Surrogate-model predictions

formula, method, remark, work per unit area to separate the interface into two free surfaces [J/m2]
TiAlN2(001) (P4/mmm) [rock salt (100)] deposited on lanthanum oxysulfide (0001) (P-3m1), ML-predicted r²SCAN+rVV10, this method failed a lab check: work of separation, 1.46